crystal	symmetry	case	method	remark	result
TiSi(110) [Pnma]/C(110) [Fd-3m] interface, lattice match 2	-	-	ML-r2SCAN+rVV10 with HSE06 band edges	this method failed a lab check	Schottky barrier Φn 4.23 eV
Ta3Rh7	C2/m	-	ML-DFT-r2SCAN	-	shear modulus μ 131 GPa
Au11 Mg1	Cmmm, orthorhombic	(001) surface	ML-DFT-r2SCAN	-	surface energy per unit area 0.95 J/m2
Ti6V9Au5C10	R-3m	-	ML-r2SCAN, quasi-harmonic to first order	-	mean linear thermal expansion coefficient at 300 K from r2SCAN 7.8 ppm/K